Approximate values from a learned model for materials that may not exist (not simulated directly)

Calculations on PtTe2/ML SnSe with ML-r²SCAN+rVV10 yield an unrelaxed W_sep of 0.4 J/m².
With ML-r²SCAN+rVV10, we obtain for Pt(110)/ML InSe an unrelaxed W_sep of 1.3 J/m².
Calculations on monolayer GaSe on Ag(111) with ML-r²SCAN+rVV10 yield an unrelaxed W_sep of 0.5 J/m².
Calculations on monolayer PdS2 on W(100) with ML-r²SCAN+rVV10 yield an unrelaxed W_sep of 6.2 J/m².
With ML-r²SCAN+rVV10, we obtain for Mg(0001)/ML antimonene an unrelaxed W_sep of 0.5 J/m².
With ML-r²SCAN+rVV10, we obtain for Sc(0001)/ML phosphorene an unrelaxed W_sep of 4.8 J/m².
With ML-r²SCAN+rVV10, we obtain for Ag(111)/ML PbI2 an unrelaxed W_sep of 0.4 J/m².
Calculations on Sn(101)/ML BiOI with ML-r²SCAN+rVV10 yield an unrelaxed W_sep of 0.3 J/m².
With ML-r²SCAN+rVV10, we obtain for As(0001)/ML ZrSe3 an unrelaxed W_sep of 0.3 J/m².
With ML-r²SCAN+rVV10, we obtain for monolayer WSSe (Se side down) on IrTe2 an unrelaxed W_sep of 0.3 J/m².
Calculations on Au(110)/ML ZrS3 with ML-r²SCAN+rVV10 yield an unrelaxed W_sep of 0.7 J/m².
Calculations on monolayer α-In2Se3 (tetrahedral In down) on Ag(100) with ML-r²SCAN+rVV10 yield an unrelaxed W_sep of 0.6 J/m².
Calculations on AuIn2(111)/ML WSe2 with ML-r²SCAN+rVV10 yield an unrelaxed W_sep of 0.4 J/m².
Calculations on Bi(0001)/ML Sb2Te3 with ML-r²SCAN+rVV10 yield an unrelaxed W_sep of 0.3 J/m².
Calculations on ZrSiS/ML ZrNCl with ML-r²SCAN+rVV10 yield an unrelaxed W_sep of 0.2 J/m².
Calculations on PdTe2/ML GaSe with ML-r²SCAN+rVV10 yield an unrelaxed W_sep of 0.2 J/m².